monoclinic GdIrCl6 (No. 5) | ML-r2SCAN+rVV10 | electron effective mass 4 m0
orthorhombic Pr2NBr2F (No. 72), H interstitial (H_i) | an ML model of the study of a defect (r2SCAN+rVV10, against HSE06's band edges) (remark: further charges may be stable) | ΔHf of the defect at EF = E_VBM + Eg/2 in its most favorable growth limit 0.7 eV
CaF2(110) (fluorite structure)/Cu(001) interface | ML-r2SCAN+rVV10 with HSE06 band edges | Schottky barrier to the conduction band 4.2 eV
junction between PbHf0.5Ti0.5O3 and La0.5Bi0.5ScO3, pseudomorphic on SrTiO3(001) | an ML model of a dielectric-dependent hybrid with spin–orbit coupling (remark: this method failed a lab check) | Ev(first layer) - Ev(second layer) 0.1 eV
amorphous Fe47Co35Zr18 | ML-r2SCAN (remark: a learned potential made the glass; the modulus is about 15% above a fully relaxed glass's) | modulus of elasticity 132 GPa
tetragonal NaSr4Y6Ge4S18 (No. 81) | ML-r2SCAN | compression modulus 58 GPa
hexagonal Hf6CuSb2 (No. 189) | ML-r2SCAN | formation energy -0.5 eV/atom
amorphous Sn0.47In0.36Ga0.17Ox | ML-r2SCAN+rVV10 (remark: a learned potential made the glass) | ρ 6.5 g/cm^3
trigonal CsY2S3 (01-11) surface (No. 164) | ML-r2SCAN | electron work function 2.0 eV
Mn2Cu2SiGeAu2 (P3m1) | ML-r2SCAN | shear modulus 24 GPa
ZrTe2(0001) grown on CuInSe2(110) | ML-r2SCAN+rVV10 (remark: this method failed a lab check) | W_sep 0.2 J/m2
rhombohedral MnSr3I8 (No. 166) | ML-r2SCAN+U+rVV10 | formation energy -1.7 eV/atom
junction between AlGaAs (Al content 6.25%) and InAlP (In content 87.5%), pseudomorphic on GaAs(001) | ML-HSE06 with spin–orbit coupling (remark: this method failed a lab check) | Ev(first layer) - Ev(second layer) 0.4 eV
tetragonal SnTiO4 (No. 88) | ML-r2SCAN | static relative permittivity 33
amorphous As0.02Te0.83Se0.15 | ML-r2SCAN with HSE06's shift (remark: a learned potential made the glass; this method failed a lab check) | estimated E_Tauc 0.5 eV
Mo2B–In2AsP(110) interface | ML-r2SCAN | energy per unit interface area 1.5 J/m2
tetragonal Ca16Mg7AlSn8 (No. 129) | ML-r2SCAN | estimated E_gap 0.0 eV
hexagonal Ag2V2Te3 (20-21) surface (No. 194) | ML-r2SCAN | γ_surf 0.4 J/m2
monoclinic NiCuSi2 (No. 11) | ML-r2SCAN (remark: without LO-TO splitting) | highest phonon wavenumber at q = 0 (without LO–TO splitting) 421 cm⁻¹
rhombohedral Cr3Ru4 (01-12) surface (No. 166) | ML-r2SCAN | electron work function 4.4 eV
TaSn4 (I4/m), (101) surface | ML-r2SCAN | γ_surf 0.6 J/m2
trigonal GeSb4S7 (No. 164), S vacancy diffusion, ion charge: -2, path: the easiest | ML-HSE06 on a learned potential's paths | migration energy 0.8 eV
Pm-3m VRh3(111) on R-3c PrAlO3(10-14) | ML-r2SCAN+rVV10 with HSE06 band edges (remark: this method failed a lab check; 4f levels left out) | Schottky barrier to the conduction band 1.7 eV
hexagonal Sc3Al3W3C7 (No. 194), Al–Sc antisite pair, charge: 0 | ML-r2SCAN | site-exchange energy for two neighboring atoms 2.7 eV